According to ML-r²SCAN+rVV10, the Cd (0001) (P63/mmc)/Fe2B (001) (I4/mcm) interface (remark: this method failed a lab check) has a separation work of 2.19 J m⁻².

According to ML-r²SCAN+rVV10, the Ca3SnO (110) (Pm-3m)/CuAu (101) (P4/mmm) interface (remark: this method failed a lab check) has a separation work of 1.51 J m⁻².

At the ML-r²SCAN+rVV10 level, I4/m Ti5Te4(110) on F-43m GaN(110) (remark: this method failed a lab check) shows a separation work of 1.06 J m⁻².

At the ML-r²SCAN+rVV10 level, the Bi2Ti4O11 (20-1) (C2/c)/AlGaAs2 (100) (P-4m2) [zincblende (110)] interface (remark: this method failed a lab check) shows a separation work of 0.87 J m⁻².

At the ML-r²SCAN+rVV10 level, Fddd TiSi2(010) on Ia-3 Mg3P2(110) (remark: this method failed a lab check) shows a separation work of 1.41 J m⁻².

At the ML-r²SCAN+rVV10 level, the Cs2O (10-14) (R-3m)/CaSe (100) (Fm-3m) interface (remark: this method failed a lab check) shows a separation work of 0.63 J m⁻².

According to ML-r²SCAN+rVV10, Pm-3m ThTe(110) on F-43m ZnTe(110) (remark: this method failed a lab check) has a separation work of 0.98 J m⁻².

According to ML-r²SCAN+rVV10, the SiO2 (100) (P41212)/GeS (100) (Pnma) interface (remark: this method failed a lab check) has a separation work of 1.25 J m⁻².

At the ML-r²SCAN+rVV10 level, the KNdS2 (0001) (R-3m)/Bi2Te2Se (0001) (R-3m) interface, fit 2 (remark: this method failed a lab check) shows a separation work of 0.21 J m⁻².

According to ML-r²SCAN+rVV10, Fd-3m C(100) on P42/mnm ZnSb2O6(101) (remark: this method failed a lab check) has a separation work of 2.80 J m⁻².

According to ML-r²SCAN+rVV10, the YAlO3 (100) (Pnma)/TeO3 (01-12) (R-3c) interface (remark: this method failed a lab check) has a separation work of 2.57 J m⁻².

At the ML-r²SCAN+rVV10 level, the SrZrO3 (010) (Pnma)/Ba2BiSbO6 (01-12) (R-3) interface (remark: this method failed a lab check) shows a separation work of 1.65 J m⁻².

At the ML-r²SCAN+rVV10 level, the PaN (100) (Fm-3m)/Cs2ZrCl6 (100) (Fm-3m) interface (remark: this method failed a lab check) shows a separation work of 0.24 J m⁻².

At the ML-r²SCAN+rVV10 level, P-4m2 CdZnTe2(100) [zincblende (110)] on Fm-3m Fe3Al(110) (remark: this method failed a lab check) shows a separation work of 1.73 J m⁻².

According to ML-r²SCAN+rVV10, the Pd3S (001) (Cmcm)/DyH2 (111) (Fm-3m) interface (remark: this method failed a lab check) has a separation work of 2.61 J m⁻².

According to ML-r²SCAN+rVV10, the PdGa (100) (P213)/MgO (100) (Fm-3m) interface (remark: this method failed a lab check) has a separation work of 0.78 J m⁻².

At the ML-r²SCAN+rVV10 level, the ZrO2 (100) (P42/nmc)/GeTe (100) (Fm-3m) interface (remark: this method failed a lab check) shows a separation work of 0.80 J m⁻².

At the ML-r²SCAN+rVV10 level, the TiW (100) (Fd-3m) [bcc (100)]/CaGeN2 (110) (I-42d) interface (remark: this method failed a lab check) shows a separation work of 3.20 J m⁻².

At the ML-r²SCAN+rVV10 level, the Bi2O2Se (112) (I4/mmm)/ScRh3 (111) (Pm-3m) interface (remark: this method failed a lab check) shows a separation work of 2.11 J m⁻².

At the ML-r²SCAN+rVV10 level, Pn-3m Ag2O(110) on I41/a CaWO4(112) (remark: this method failed a lab check) shows a separation work of 0.84 J m⁻².

According to ML-r²SCAN+rVV10, the TiSi2 (021) (Cmcm)/SnO2 (100) (P42/mnm) interface (remark: this method failed a lab check) has a separation work of 2.26 J m⁻².

At the ML-r²SCAN+rVV10 level, the AlGaAs2 (001) (P-4m2) [zincblende (100)]/MoSe2 (0001) (P63/mmc) interface (remark: this method failed a lab check) shows a separation work of 0.35 J m⁻².

At the ML-r²SCAN+rVV10 level, the NbP (001) (I41md)/Bi2GeTe4 (0001) (R-3m) interface (remark: this method failed a lab check) shows a separation work of 2.24 J m⁻².

At the ML-r²SCAN+rVV10 level, P4/nmm PbClF(001) on P42/mnm SnO2(100) (remark: this method failed a lab check) shows a separation work of 0.36 J m⁻².

According to ML-r²SCAN+rVV10, the Ag3AsS3 (11-20) (R3c)/Mg4Nb2O9 (0001) (P-3c1) interface (remark: this method failed a lab check) has a separation work of 0.72 J m⁻².

According to ML-r²SCAN+rVV10, C2/c GdNbO4(010) on Fddd TiGe2(010) (remark: this method failed a lab check) has a separation work of 0.87 J m⁻².

At the ML-r²SCAN+rVV10 level, the Ta2O5 (100) (C2/c)/InP (110) (F-43m) interface (remark: this method failed a lab check) shows a separation work of 0.48 J m⁻².

At the ML-r²SCAN+rVV10 level, the RbH (110) (Fm-3m)/Ag2F (01-11) (P-3m1) interface (remark: this method failed a lab check) shows a separation work of 0.99 J m⁻².

At the ML-r²SCAN+rVV10 level, the Ti3SiC2 (0001) (P63/mmc)/TiC (100) (Fm-3m) interface (remark: this method failed a lab check) shows a separation work of 4.09 J m⁻².

At the ML-r²SCAN+rVV10 level, P-3m1 HfTe2(0001) on P4/mmm PdCd(110), fit 3 (remark: this method failed a lab check) shows a separation work of 0.77 J m⁻².

At the ML-r²SCAN+rVV10 level, Fm-3m LaH2(111) on P-4m2 AlGaAs2(001) [zincblende (100)] (remark: this method failed a lab check) shows a separation work of 1.48 J m⁻².

At the ML-r²SCAN+rVV10 level, the Nb3Te (111) (Pm-3n)/BaZrN2 (001) (P4/nmm) interface (remark: this method failed a lab check) shows a separation work of 1.90 J m⁻².